Calculated results with some random noise added

diamond cubic Si, complex formed by a substitutional antimony impurity and a substitutional tellurium impurity; approximate HSE06 hybrid DFT; binding energy Eb (Fermi energy at the conduction band edge, energy released on pairing) 0.38 eV